GaNbO4 (space group C2/m, #12)
functional: ML-r2SCAN
modulus of elasticity in shear: 66 GPa

HfPt4Zn3 (space group Pmma, #51)
functional: ML-r2SCAN
modulus of elasticity in shear: 68 GPa

Re24Ni35Pt5 (space group Im-3m, #229)
functional: ML-r2SCAN
modulus of elasticity in shear: 104 GPa

MnPdPt (space group Pm, #6)
functional: ML-r2SCAN
modulus of elasticity in shear: 69 GPa